# Estimates from a network trained on simulations for real and hypothetical materials (not simulated directly)

[ML-r2SCAN] NaY2TlSiN3 (P-6m2): formation enthalpy = -1.13 eV/atom
[ML-r²SCAN+rVV10] 2L-SnSb2Te4 (remark: this method failed a lab check): interlayer separation energy = 0.326 J m-2